Machine-learning estimates, not calculations

Formula  Functional  Remark  Work of separation [J/m²]
hexagonal pentatitanium trisilicide (10-10)/cubic LaZn(110) interface  estimated r2SCAN+rVV10  -  2.8
tetragonal indium(110)/cubic TiRe(110) interface  estimated r2SCAN+rVV10  -  2.93
Cu(001) on Ta2Si(101) (CuAl2 structure)  estimated r2SCAN+rVV10  this method has passed no lab check, and failed one on pairs that react  3.74
cubic rubidium fluoride (100)/tetragonal Sm2O2Te(103) interface  estimated r2SCAN+rVV10  -  0.54
cubic indium antimonide (110)/orthorhombic lanthanum scandate (100) interface  estimated r2SCAN+rVV10  -  0.52
orthorhombic copper germanide (001)/cubic silver bromide (111) interface  estimated r2SCAN+rVV10  this method failed a lab check: work of separation  0.97
cubic triiron aluminide (110)/hexagonal InGaO3(11-20) interface  estimated r2SCAN+rVV10  this method failed a lab check: work of separation  2.38
cubic magnesium phosphide (110)/orthorhombic lanthanum yttrium oxide (001) interface  estimated r2SCAN+rVV10  -  1.71
tetragonal zinc tin phosphide (100)/cubic gallium phosphide (110) interface  estimated r2SCAN+rVV10  -  0.91
cubic lanthanum dihydride (110)/hexagonal Hf5Ge3(10-10) interface  estimated r2SCAN+rVV10  -  1.96
niobium(110) coating on La-ended lanthanum oxyorthosilicate (010)  estimated r2SCAN+rVV10  this method failed a lab check: a work of adhesion's change between two substrates  1.5
cubic nickel disilicide (111)/hexagonal zinc oxide (0001)B interface  estimated r2SCAN+rVV10  this method failed a lab check: work of separation  2.02
Fm-3m Ac(111) on Fm-3m VH2(111)  estimated r2SCAN+rVV10  -  1.87
cubic HfRu(100)/hexagonal zirconium(0001) interface  estimated r2SCAN+rVV10  -  5.26
monoclinic Ta2Te3(20-1)/monoclinic zirconia(11-1) interface  estimated r2SCAN+rVV10  this method failed a lab check: work of separation  0.37
hexagonal titanium aluminum carbide 312 (0001)/cubic tantalum(111) interface  estimated r2SCAN+rVV10  -  3.93
lanthanum(001) coating on hafnium germanate (112)  estimated r2SCAN+rVV10  this method failed a lab check: a work of adhesion's change between two substrates  2.82
orthorhombic copper germanide (001)/tantalum nitride (11-20) (P-6m2) interface  estimated r2SCAN+rVV10  -  2.96
cubic NbRh3(110)/rhombohedral calcium cyanamide (11-20) interface  estimated r2SCAN+rVV10  this method failed a lab check: work of separation  1.28
tetragonal Zr3Te(100)/cubic aluminum(100) interface  estimated r2SCAN+rVV10  -  2.65
Zr(0001) on HfO2(001) (baddeleyite structure)  estimated r2SCAN+rVV10  this method failed a lab check: a work of adhesion's change between two substrates  2.61
I-42m Cu2CdSiTe4(110) on F-43m CuI(110)  estimated r2SCAN+rVV10  -  0.52
tetragonal Ir3Si(001)/orthorhombic chromium monoboride (010) interface  estimated r2SCAN+rVV10  -  5.44
P63/mmc Pt2Si3(0001) on P4/mbm Ta3B2(110)  estimated r2SCAN+rVV10  -  4.28